{"compound": "bcc Cr", "system": "dilute solid solution of aluminum", "method": "ML-r2SCAN meta-GGA", "enthalpy of solution from the pure element [eV]": -0.40}
{"compound": "omega-Ti", "system": "dilute solid solution of copper", "method": "ML-r2SCAN meta-GGA", "enthalpy of solution from the pure element [eV]": 0.43}
{"compound": "Mn", "space_group": "#141", "system": "dilute solid solution of zinc", "method": "ML-r2SCAN meta-GGA", "enthalpy of solution from the pure element [eV]": -0.19}
{"compound": "Ru", "space_group": "#194", "system": "dilute solid solution of manganese", "method": "ML-r2SCAN meta-GGA", "enthalpy of solution from the pure element [eV]": 0.14}
{"compound": "Pt", "space_group": "Fm-3m", "system": "dilute Ba solute", "method": "ML-r2SCAN meta-GGA", "enthalpy of solution from the pure element [eV]": 1.43}
{"compound": "Co", "space_group": "Fm-3m", "system": "dilute Zn solute", "method": "ML-r2SCAN meta-GGA", "enthalpy of solution from the pure element [eV]": 0.06}
{"compound": "body-centered cubic Al", "system": "dilute solid solution of calcium", "method": "ML-r2SCAN meta-GGA", "enthalpy of solution from the pure element [eV]": 0.21}
{"compound": "Sc", "space_group": "P63/mmc", "system": "dilute Ir solute", "method": "ML-r2SCAN meta-GGA", "enthalpy of solution from the pure element [eV]": -1.42}
{"compound": "In", "space_group": "I4/mmm", "system": "dilute Cr solute", "method": "ML-r2SCAN meta-GGA", "enthalpy of solution from the pure element [eV]": 0.83}
{"compound": "bcc W", "system": "dilute solid solution of iridium", "method": "ML-r2SCAN meta-GGA", "enthalpy of solution from the pure element [eV]": 0.73}
{"compound": "Bi", "space_group": "#166", "system": "dilute solid solution of palladium", "method": "ML-r2SCAN+rVV10", "enthalpy of solution from the pure element [eV]": 0.66}
{"compound": "body-centered cubic Nb", "system": "dilute solid solution of strontium", "method": "ML-r2SCAN meta-GGA", "enthalpy of solution from the pure element [eV]": 3.37}